formula; symmetry; theory; ε_∞
ZnSeO4; Cmcm, no. 63; ML-hybrid DFT (HSE06); 3.17